Machine-learning estimates, not calculations

At the estimated HSE06 level, a nearest-neighbor pair of a Ti atom occupying a Hf site and P replacing a Hf atom in monoclinic HfO2 (P21/c) shows a complex binding energy for total charge +2 of 0.48 eV.

At the ML-HSE06 level, the -4 state of Ge_Sn bound to a nearest-neighbour Sn vacancy in SnO2 (rutile) shows an energy barrier for diffusion (excluding formation) of 2.28 eV.

According to ML-predicted HSE06, manganese at a silicon site beside substitutional boron on the silicon sublattice in hafnon, HfSiO4 has a binding energy (attraction positive) for B_Si(0) + Mn_Si(+1) → B_Si–Mn_Si(+1) of 0.65 eV.

According to ML-HSE06, Ni at an interstitial site adjacent to the Cl-on-C substitution in cubic diamond (C) (remark: shallow levels aren't counted) has a ε(+1/0) above the valence band maximum of 3.3 eV.

At the ML-predicted HSE06 level, an extra, interstitial N atom beside Cl in place of one O atom in monoclinic ZrO2 (remark: shallow levels aren't counted) shows a transition level above valence band (+4/+3) of 1.12 eV.

At the estimated HSE06 level, Zn on the B sublattice adjacent to Cu substituting for B in h-BN (P63/mmc) shows a binding energy (positive if they attract) (Cu_B(0) + Zn_B(-1) → Cu_B–Zn_B(-1)) of 0.92 eV.

According to ML-predicted HSE06, a complex of Be on the In site and Fe on the In site in zinc-blende InP (F-43m) has a charge-neutral pair binding energy of 0.22 eV.

According to ML-estimated HSE06, the Nb_Si-P_Si pair in alpha-quartz SiO2 (P3221) has a binding energy (attraction positive) for Nb_Si(0) + P_Si(-1) → Nb_Si–P_Si(-1) of 1.51 eV.

At the surrogate HSE06 level, the 0 state of Pd_i in β-Ga2O3 shows a migration barrier of 0.32 eV.

At the ML-predicted HSE06 level, a complex of one Fe atom in place of a host Al atom and a vacancy on the O sublattice at nearest-neighbour separation in θ-Al2O3 (remark: shallow levels aren't counted) shows a ε(+2/+1) referenced to the valence band edge of 2.09 eV.

According to estimated HSE06, the Ga_Hf-Sc_Hf complex in Hf0.5Zr0.5O2 in hafnia's polar orthorhombic form, with Hf and Zr in alternate (001) planes has a fixed-charge binding energy for Ga_Hf(0) + Sc_Hf(0) → Ga_Hf–Sc_Hf(0) of 0.82 eV.

At the ML-estimated HSE06 level, the 1NN complex of P on the Si sublattice with substitutional Al on the Si site in SiGe, ordered as zinc blende (the real alloy is random) shows a binding energy of the neutral pair of 1.41 eV.

At the ML-HSE06 level, the Al_Si-Zn_Si pair in silicon shows a charge-conserving binding energy for Al_Si(-1) + Zn_Si(+1) → Al_Si–Zn_Si(0) of 1.16 eV.

According to surrogate HSE06, the S_N substitutional defect with the As-on-Ga substitution as its nearest neighbour in wurtzite GaN (P63mc) has a complex binding energy for total charge +3 of -1.3 eV.

At the ML-HSE06 level, the nearest-neighbour pair of the C-on-O substitution and the O_Y substitutional defect in bixbyite Y2O3 shows a neutral binding energy of 5.45 eV.

According to estimated r2SCAN, Ga in interstitial configuration with charge +1 in LiTaO3 (rhombohedral) has a hopping barrier for long-range diffusion of 1.13 eV.